Surrogate-model predictions

{"formula": "4H-SiC", "sg": "#186", "case": "Ti–Ti defect pair (TiSi–TiC)", "xc": "ML-HSE06", "remark": "shallow levels aren't counted", "transition level above valence band (+1/0) [eV]": 1.04}
{"formula": "α-Al2O3", "sg": "#167", "case": "C–Y defect pair (C_{i}–Y_{Al})", "xc": "estimated HSE06", "remark": "shallow levels aren't counted", "transition level above valence band (+1/0) [eV]": 3.87}
{"formula": "alpha-quartz SiO2", "sg": "P3221", "case": "vacancy of O next to interstitial F", "xc": "ML-predicted HSE06", "remark": "shallow levels aren't counted", "transition level above valence band (+1/-1) [eV]": 4.61}
{"formula": "AlN", "case": "Si–Be defect pair (SiN–BeAl)", "xc": "surrogate HSE06", "remark": "shallow levels aren't counted", "transition level above valence band (-1/-2) [eV]": 3.53}
{"formula": "monoclinic Ga2O3", "case": "vacancy–O defect pair (VO–OGa)", "xc": "ML-HSE06", "remark": "shallow levels aren't counted", "transition level above valence band (-1/-2) [eV]": 3.92}
{"formula": "rutile TiO2", "case": "Zn–Y defect pair (ZnTi–YTi)", "xc": "ML-HSE06", "remark": "shallow levels aren't counted", "transition level above valence band (-1/-3) [eV]": 0.83}
{"formula": "Si", "case": "S–Pd defect pair (SSi–PdSi)", "xc": "ML-estimated HSE06", "remark": "shallow levels aren't counted", "transition level above valence band (+2/+1) [eV]": 0.24}
{"formula": "cubic Sc2O3", "sg": "#206", "case": "Li–Br defect pair (LiSc–BrO)", "xc": "ML-HSE06", "remark": "shallow levels aren't counted", "transition level above valence band (+1/-1) [eV]": 1.35}
{"formula": "InP", "case": "Ga–Ga defect pair (GaP–GaP)", "xc": "estimated HSE06", "remark": "shallow levels aren't counted", "transition level above valence band (-1/-2) [eV]": 1.12}
{"formula": "β-Si3N4", "case": "Mg–C defect pair (MgSi–CSi)", "xc": "estimated HSE06", "remark": "shallow levels aren't counted", "transition level above valence band (0/-1) [eV]": 0.94}
{"formula": "monoclinic ZrO2", "sg": "P21/c", "case": "Mg on Zr's site next to Na on Zr's site", "xc": "ML-HSE06", "remark": "shallow levels aren't counted", "transition level above valence band (-1/-3) [eV]": 1.64}
{"formula": "bixbyite In2O3", "case": "Zn–S defect pair (ZnIn–SO)", "xc": "ML-estimated HSE06", "remark": "shallow levels aren't counted", "transition level above valence band (+1/-1) [eV]": 2.07}
{"formula": "m-HfO2", "case": "N–N defect pair (NO–NO)", "xc": "surrogate HSE06", "remark": "shallow levels aren't counted", "transition level above valence band (+2/+1) [eV]": 2.41}
{"formula": "sinoite (Si2N2O)", "case": "La–I defect pair (LaSi–IN)", "xc": "ML-estimated HSE06", "remark": "shallow levels aren't counted", "transition level above valence band (+1/-1) [eV]": 4.33}
{"formula": "GaAs", "case": "Zn–K defect pair (ZnGa–KGa)", "xc": "estimated HSE06", "remark": "shallow levels aren't counted", "transition level above valence band (0/-1) [eV]": 0.18}
{"formula": "h-BN", "sg": "#194", "case": "Mo–C defect pair (MoB–CB)", "xc": "ML-estimated HSE06", "remark": "shallow levels aren't counted", "transition level above valence band (+1/0) [eV]": 3.32}
{"formula": "GaP", "case": "F–Ag defect pair (FP–AgGa)", "xc": "ML-estimated HSE06", "remark": "shallow levels aren't counted", "transition level above valence band (0/-1) [eV]": 1.69}
{"formula": "cubic Y2O3", "sg": "Ia-3", "case": "Nb on Y's site next to interstitial Cl", "xc": "estimated HSE06", "remark": "shallow levels aren't counted", "transition level above valence band (0/-1) [eV]": 4.42}
{"formula": "alpha-BeO", "case": "Li–vacancy defect pair (Li_{i}–V_{O})", "xc": "ML-HSE06", "remark": "shallow levels aren't counted", "transition level above valence band (+3/+1) [eV]": 2.88}
{"formula": "HfZrO4", "sg": "#7", "case": "W–Mg defect pair (WHf–MgZr), compositionally ordered alloy", "xc": "surrogate HSE06", "remark": "shallow levels aren't counted", "transition level above valence band (0/-1) [eV]": 3.44}
{"formula": "alpha-quartz GeO2", "case": "N–Ag defect pair (NO–AgGe)", "xc": "ML-estimated HSE06", "remark": "shallow levels aren't counted", "transition level above valence band (+3/+2) [eV]": 0.3}
{"formula": "ZnSe", "case": "F–Ca defect pair (FSe–CaZn)", "xc": "estimated HSE06", "remark": "shallow levels aren't counted", "transition level above valence band (+1/-1) [eV]": 2.22}
{"formula": "MgO", "case": "Co–Na defect pair (Co_{i}–Na_{Mg})", "xc": "ML-predicted HSE06", "remark": "shallow levels aren't counted", "transition level above valence band (-1/-2) [eV]": 6.48}
{"formula": "InGaZnO4", "sg": "#10", "case": "La–Fe defect pair (LaGa–FeGa), compositionally ordered alloy", "xc": "ML-estimated HSE06", "remark": "shallow levels aren't counted", "transition level above valence band (+2/+1) [eV]": 0.12}